# Output of a DFT surrogate for known or invented materials (not calculations)

a-Se40As36Bi24 by ML-r2SCAN (remark: a learned potential made the glass) -> static relative permittivity εr 21.7
Sc2Se3 [Fddd], Pr on Sc's site by an ML model of the study of a defect (r2SCAN, against HSE06's band edges) (remark: further charges may be stable) -> defect formation enthalpy at mid-gap EF under the growth conditions most favourable to the defect 0.78 eV
Al7InN8 [Cm], Al_i defect, at the defect's most favorable μ limit by ML-r2SCAN with HSE06 band edges (remark: further charges may be stable) -> formation energy ΔEf with the Fermi level at the center of the bandgap 6.68 eV
bilayer Zn2CuO2I2 by ML-r2SCAN+rVV10 (remark: this method failed a lab check) -> ideal work of separation 0.253 J/m^2
K2Co(SeO4)2·2H2O [P-1] by ML-r2SCAN+U -> effective mass (holes) 18.0 m_e
Zr3MoN6 [P2_1/m], Ge_N defect by ML-DD-RSH-CAM (remark: further charges may be stable) -> transition level ε(-1/0) measured from the VBM 1.46 eV
Cu2ZnPbO4 [C2/m] by ML-HSE06 -> predicted bandgap energy 1.44 eV
TiCrC2 [R-3m], Cr–Ti exchange defect, charge: 0 by ML-r2SCAN -> E_f (close antisite pair) 0.29 eV
ZnCF6 [P-31c] by ML-HSE06 -> predicted bandgap energy 8.41 eV
junction between InP0.5625As0.4375 and Al0.3125In0.6875As, pseudomorphic on InP(110) by ML-HSE06 with spin–orbit coupling (remark: this method failed a lab check) -> barrier height for electrons going from the first layer to the second layer 0.17 eV
HfZrPdAg [P4mm] by ML-r2SCAN -> formation energy per atom -0.39 eV/atom
AgTa0.75Sb0.25O3/KNb0.25Sb0.75O3 on SrTiO3(001) by an ML model of a dielectric-dependent hybrid with spin–orbit coupling (remark: this method failed a lab check) -> barrier height for holes going from the first layer to the second layer 0.97 eV
SrMoO4(001) [I4_1/a]/SeS2(101) [P4_12_12] heterostructure by ML-r2SCAN+rVV10 with HSE06 band edges -> barrier height for holes going from the film to the substrate -2.21 eV
SrF2(111) [Fm-3m]/Gd2O3(110) [Ia-3] heterostructure by ML-r2SCAN+rVV10 with HSE06 band edges (remark: 4f levels left out) -> barrier height for holes going from the film to the substrate -3.22 eV
H7Ir7Rh [P63/mmc] by ML-PBEsol -> formation energy per atom 0.08 eV/atom
stack with a mixed oxide of titanium (75%) and ytterbium (25%) between amorphous SiO2 and amorphous HfO2 by ML-r2SCAN (remark: a learned potential made the glass; this method failed a lab check; the HfO2 is largely crystalline) -> threshold voltage shift -0.066 V
a-La2O3-SiO2-Sc2O3-Y2O3 (molar ratio 28.2:47.3:16.8:7.6) by an ML model of a learned potential -> ρ_mass 4.67 g/cm3
In/3C-SiC(110) interface by ML-r2SCAN with HSE06 band edges (remark: this method failed a lab check) -> Schottky barrier to the conduction band 0.69 eV
crystalline NbVN2/amorphous Al2O3 by ML-r2SCAN (remark: a learned potential made the glass) -> work of adhesion Wad for rigid separation 1.43 J/m^2
LiTmO2 [Pmm2] by ML-r2SCAN -> optical dielectric constant 3.53
Cr(110) coating on Co-terminated CoSi(111) (FeSi structure) by ML-r2SCAN+rVV10 (remark: this method failed a lab check) -> work of separation W_sep 4.06 J/m^2
La4Mg3Al (0001) surface [R-3m] by ML-RPBE -> RPBE-calculated hydrogen adsorption energy ΔE_H* -0.63 eV
Ca6Pt2In (105) surface [Immm] by ML-RPBE -> CH3 adsorption energy using the revised PBE functional of Hammer, Hansen and Nørskov 0.38 eV
NiAs2/Si(100) interface, with As segregation by ML-r2SCAN -> interfacial energy γ 0.75 J/m^2